# Properties predicted by machine learning for materials that may not exist

When a-Ge₀.₁Si₀.₀₈Se₀.₈₂ is calculated with ML-r²SCAN+D3 (remark: a learned potential made the glass), the form. energy is -0.11 eV/atom.

We ran ML-r2SCAN on Sr2Y(CO3)2F3 [Pbcn] (remark: without LO-TO splitting) and found that its highest optical phonon frequency at Γ is 1570 1/cm.

We ran ML-r2SCAN on the Ag–La antisite pair in monoclinic Ba₉LaIn₆Ag [P2/m] (charge: 0) and found that its site-exchange energy for two neighboring atoms is 0.54 eV.

We ran ML-DD-RSH-CAM on a V_N center in orthorhombic Zn₃TiSn₂N₆ [Pmc2₁] (remark: further charges may be stable) and found that its donor level (+/0) above E_v is 2.40 eV.

When Th4USiC4 [Pmmm] is calculated with ML-r2SCAN, the room-temperature resistivity is 82 μΩ·cm.

We ran ML-r²SCAN+rVV10 on orthorhombic Bi₂CuAlS₅ [Cmc2₁] and found that its estimated E_g is 0.90 eV.

We ran ML-HSE06 on a Sb_Sc center in rhombohedral ScGaO₃ [R3̄c] (remark: further charges may be stable) and found that its acceptor level (0/−) above E_v is 5.14 eV.

When Ni₀.₅₆Ir₀.₄₂Ca₀.₀₂ metallic glass is calculated with ML-r2SCAN (remark: a learned potential made the glass), the material density is 14.63 g cm⁻³.

We ran ML-r²SCAN with HSE06 band edges on interstitial Rb in TmRbPo2 [P212121] (in the growth that favours it most) (remark: further charges may be stable) and found that its formation energy with the Fermi level at midgap is 1.43 eV.

We ran ML-HSE06 on hexagonal Ni₂Se₃ [P6₃/mmc] and found that its estimated E_g is 0.00 eV.

We ran ML-r2SCAN on a-Si₀.₇₇Ca₀.₂₃O₁.₇₇ (remark: a learned potential made the glass) and found that its total dielectric constant (electronic + ionic) is 5.87.

We ran ML-r²SCAN+rVV10 with HSE06 band edges on Ccce AuSn4(010) on R-3m CdCN2(01-12) (remark: this method failed a lab check) and found that its electron Schottky barrier is 2.13 eV.

We ran ML-r2SCAN on a film of TiSe on AlGaN₂(101̄0) and found that its interfacial energy is 0.51 J/m^2.

We ran ML-r²SCAN+rVV10 with HSE06 band edges on I41/amd Sn(100) on P21/m ZrS3(001) (remark: this method failed a lab check) and found that its electron Schottky barrier is 0.20 eV.

When the trigonal Sr₃Sc₃MnRuBrN₄(21̄1̄1) surface [P3] is calculated with ML-r2SCAN, the workfunction is 2.58 eV.

We ran ML-r²SCAN with HSE06 band edges on PdTe on c-BN(110) (remark: this method failed a lab check) and found that its electron Schottky barrier is 2.84 eV.